Calculated results with some random noise added

approximate DFT (r2SCAN) gives Ge diffusing interstitially in wurtzite gallium nitride (+2 charge state) a migration barrier (within the (0 0 1) plane) of 1.34 eV.
approximate hybrid DFT (HSE06) predicts that the P-P pair (P$_{Si}$–P$_{Si}$) in alpha-quartz silica [P3$_{2}$21, No. 154] has a binding energy (positive if they attract) (P_Si(+1) + P_Si(+1) → P_Si–P_Si(+2)) of -1.21 eV.